crystal, space group, theory, bulk modulus [GPa]
K3Ac3NpS8 (potassium actinium neptunium sulfide), "R-3m, No. 166", ML-r2SCAN+rVV10, 34.5